Surrogate-model predictions

Calculations on a film of TiIr₃(111) on CaGa₄O₇(100) with estimated r²SCAN+rVV10 (remark: this method failed a lab check: work of separation) yield a W_sep of 2.4 J/m^2.
Calculations on a film of Mg₂Si(110) on SnO(001) with estimated r²SCAN+rVV10 yield a W_sep of 0.4 J/m^2.
Calculations on Fd-3m LiZn(110) on P6/mmm NbB2(10-11) with estimated r²SCAN+rVV10 yield a W_sep of 2.4 J/m^2.
With estimated r²SCAN+rVV10, we obtain for a film of Pt₂Si(100) on ThOS(001) (remark: this method failed a lab check: work of separation) a W_sep of 1.1 J/m^2.
Calculations on a film of Ti₂AlN(0001) on AgLaOS(001) with estimated r²SCAN+rVV10 (remark: this method failed a lab check: work of separation) yield a W_sep of 2.7 J/m^2.
With estimated r²SCAN+rVV10, we obtain for F-43m ZnSe(111)B on P63/m AcCl3(10-10) a W_sep of 0.2 J/m^2.
With estimated r²SCAN+rVV10, we obtain for a film of KAlF₄(102) on Ca₂AsI(101̄4) a W_sep of 0.5 J/m^2.
Calculations on a film of Cu₂MgSiS₄(010) on BaSe₃(100) with estimated r²SCAN+rVV10 yield a W_sep of 0.4 J/m^2.
With estimated r²SCAN+rVV10, we obtain for a film of BaAg₂(121) on cubic NbN(100) a W_sep of 1.2 J/m^2.
Calculations on a film of NiF₂(110) on InGaSb₂(001) [zincblende (100)] with estimated r²SCAN+rVV10 yield a W_sep of 0.6 J/m^2.
Calculations on a film of Pt₂B(0001) on ZrTe(112̄0) with estimated r²SCAN+rVV10 yield a W_sep of 2.7 J/m^2.
Calculations on a film of Zr₅Te₄(100) on CsPbCl₃(110) with estimated r²SCAN+rVV10 (remark: this method failed a lab check: work of separation) yield a W_sep of 0.5 J/m^2.
Calculations on Fm-3m Al(100) on I23 Bi12SiO20(110) with estimated r²SCAN+rVV10 (remark: this method failed a lab check: work of separation) yield a W_sep of 1.4 J/m^2.
With estimated r²SCAN+rVV10, we obtain for a film of Ag(111) on BaMoO₃(111) a W_sep of 2.1 J/m^2.
Calculations on Zn(0001)/Sr-terminated SrSnO₃(010) (orthorhombic perovskite type) with estimated r²SCAN+rVV10 (remark: this method failed a lab check: a work of adhesion's change between two substrates) yield a W_sep of 0.9 J/m^2.
Calculations on a film of TaTe₄(100) on LaPt₂(111) with estimated r²SCAN+rVV10 yield a W_sep of 2.6 J/m^2.
With estimated r²SCAN+rVV10, we obtain for Cu(111) on Ni2Si(100) (Co2Si structure) (remark: this method has passed no lab check, and failed one on pairs that react) a W_sep of 3.1 J/m^2.
With estimated r²SCAN+rVV10, we obtain for P-3m1 ZrSe2(0001) on Pnnm Bi2O2S(110) a W_sep of 0.3 J/m^2.
Calculations on a film of HfH₂(101) on Ga(111) with estimated r²SCAN+rVV10 yield a W_sep of 2 J/m^2.
With estimated r²SCAN+rVV10, we obtain for P6/mmm BaAg5(10-10) on R-3m CuRhO2(01-12) (remark: this method failed a lab check: work of separation) a W_sep of 2.1 J/m^2.
With estimated r²SCAN+rVV10, we obtain for a film of In(001) on Rb₂CaH₄(001) (remark: this method failed a lab check: work of separation) a W_sep of 0.4 J/m^2.
With estimated r²SCAN+rVV10, we obtain for a film of PrPt₂(111) on CsICl₂(011̄2) (remark: this method failed a lab check: work of separation) a W_sep of 2.1 J/m^2.
With estimated r²SCAN+rVV10, we obtain for a film of Hf₃Al₃C₅(0001) on YPO₄(100) (remark: this method failed a lab check: work of separation) a W_sep of 1.6 J/m^2.
Calculations on P4/mmm CuAu(110) on I41/amd LuVO4(100) with estimated r²SCAN+rVV10 (remark: this method failed a lab check: work of separation) yield a W_sep of 0.8 J/m^2.